{"formula": "CoZrMo glass (atomic ratio Co:Zr:Mo = 74:14:12)", "xc": "ML-r2SCAN meta-GGA", "remark": "a learned potential made the glass; the modulus is about 15% above a fully relaxed glass's", "E [GPa]": 144}
{"formula": "SbS₂", "sg": "C2", "xc": "ML-r2SCAN+rVV10", "hole mass [m₀]": 0.66}
{"formula": "Fe₂MgGeN₄", "sg": "Pc", "xc": "ML-r2SCAN meta-GGA", "directionally averaged lattice thermal conductivity κ_l at 300 K for a monoisotopic composition (Peierls–Boltzmann equation, r2SCAN) [W m-1 K-1]": 58}
{"formula": "Si–Zr–O–N glass (38.5 at.% Si, 2.5 at.% Zr, 13 at.% O and 46 at.% N)", "xc": "ML-r2SCAN+rVV10", "remark": "a learned potential made the glass", "density ρ [g cm⁻³]": 3.14}
{"formula": "BaRaSm4Pd2O10", "sg": "P4/mbm", "xc": "ML-r2SCAN meta-GGA", "remark": "without LO-TO splitting", "highest optical phonon frequency at Γ [1/cm]": 699}
{"formula": "Cu₂Ra₃O₅", "sg": "P1̄", "xc": "ML-r2SCAN meta-GGA", "ΔH_f [eV per atom]": -1.88}
{"formula": "Zn₂Pt₃Fe (103)", "sg": "P4/mmm", "xc": "ML-r2SCAN meta-GGA", "ΔE_O* (r2SCAN) [eV]": 0.04}
{"formula": "CuCaSrO₃ (100)", "sg": "C2/m", "case": "from the bulk band edges", "xc": "ML-HSE06 hybrid DFT", "valence band maximum below the vacuum level [eV]": 3.90}
{"formula": "SnCaO₃", "sg": "R3c", "case": "neutral point defect V_Sn, in the tin-rich limit", "xc": "ML-r2SCAN meta-GGA", "formation energy [eV]": 11.13}
{"formula": "CoY glass (atomic ratio Co:Y = 88:12)", "xc": "ML-r2SCAN meta-GGA", "remark": "a learned potential made the glass", "density ρ [g cm⁻³]": 7.95}
{"formula": "ordered Ga₀.₅In₀.₅Sb", "sg": "P4̄m2", "case": "point defect Mg_Ga, in the growth environment that most promotes this defect", "xc": "ML-r2SCAN+rVV10 with HSE06 band edges", "remark": "further charges may be stable", "defect formation enthalpy with the Fermi energy at midgap [eV]": 0.33}
{"formula": "amorphous Fe41Co28B22P9", "xc": "ML-r2SCAN meta-GGA", "remark": "a learned potential made the glass; the modulus is about 15% above a fully relaxed glass's", "E [GPa]": 182}
{"formula": "amorphous Ga-Ti-Hf alloy (30 at.% Ti and 25 at.% Hf, balance Ga)", "xc": "ML-r2SCAN with HSE06's shift", "remark": "a learned potential made the glass; this method failed a lab check", "estimated Tauc gap [eV]": 2.69}
{"formula": "Ti₁₇.₇Y₁₀.₆P₅.₈O₆₅.₉ glass", "xc": "ML-r2SCAN with HSE06's shift", "remark": "a learned potential made the glass; this method failed a lab check", "estimated Tauc gap [eV]": 4.31}
{"formula": "CrSrB₄", "sg": "Cmmm", "xc": "ML-GGA-PBEsol", "resistivity ρ at 300 K [μΩ cm]": 42.7}
{"formula": "ordered Sn₀.₁₂₅Ge₀.₈₇₅Te", "sg": "R3m", "case": "point defect Kᵢ", "xc": "an ML model of the study of a defect (r2SCAN+rVV10, against HSE06's band edges)", "remark": "further charges may be stable", "formation energy of the defect with the Fermi level at mid-gap, under growth conditions that favour it [eV]": 3.40}
{"formula": "cubic KBr(110)/cubic RuTe₂(100) stack", "xc": "ML-r2SCAN+rVV10 with HSE06 band edges", "ΔE_v (film relative to the substrate) [eV]": -2.05}
{"formula": "Be₂LiAsH₂", "sg": "C2/c", "xc": "ML-r2SCAN meta-GGA", "shear modulus [GPa]": 28.9}
{"formula": "CaAg on AlGaAs2(110)", "xc": "ML-r2SCAN with HSE06 band edges", "remark": "this method failed a lab check", "n-type barrier height [eV]": 0.75}
{"formula": "Y₄GeTe₂S", "sg": "P2/m", "xc": "ML-HSE06 hybrid DFT", "estimated electronic band gap [eV]": 0.00}
{"formula": "AlLiSi₂O₆", "sg": "C2/c", "case": "point defect Co_Al", "xc": "ML-DD-RSH-CAM", "remark": "further charges may be stable", "charge-state transition level (1-/0) referenced to the VBM [eV]": 4.00}
{"formula": "amorphous SiO2/HfO2 with an oxide layer of 75% Be and 25% Lu", "xc": "ML-r2SCAN meta-GGA", "remark": "a learned potential made the glass; this method failed a lab check; the HfO2 is largely crystalline", "shift in threshold voltage [V]": -0.034}
{"formula": "Y₄La₄SeS₇F₈", "sg": "P2₁", "xc": "ML-HSE06 hybrid DFT", "estimated electronic band gap [eV]": 2.79}
{"formula": "YSr₂Sc₃Te₆", "sg": "C2/m", "xc": "ML-r2SCAN+rVV10", "unscreened plasma frequency [eV]": 3.44}
{"formula": "Re₂NbSc₅Hf₅C₁₃ (100)", "sg": "F4̄3m", "xc": "ML-RPBE", "RPBE adsorption energy of N [eV]": -0.82}
{"formula": "Pb₂In₃Mg₃Pt₂Hf₅", "sg": "Cm", "case": "neutral point defect V_Mg, in the magnesium-rich limit", "xc": "ML-r2SCAN+rVV10", "formation energy [eV]": 1.57}
{"formula": "Cu(001)/Pd₂Si(0001)", "xc": "ML-r2SCAN+rVV10", "remark": "this method failed a lab check", "W_sep [J m⁻²]": 2.96}
{"formula": "CaMoO4", "sg": "P21/c", "xc": "ML-r2SCAN meta-GGA", "static k value": 8.8}
{"formula": "BiO₄HSi", "sg": "C2/m", "xc": "ML-r2SCAN+rVV10", "ΔH_f [eV per atom]": -2.01}
{"formula": "Ir₆Cd₃Tb₃Ba₄ (110)", "sg": "Pm3̄m", "xc": "ML-r2SCAN meta-GGA", "γ_surf [J m⁻²]": 0.80}
{"formula": "NiSr₂N₂", "sg": "I4/mmm", "case": "T/K = 300", "xc": "ML-r2SCAN meta-GGA", "phonon thermal conductivity of the isotopically pure crystal [W m-1 K-1]": 9.5}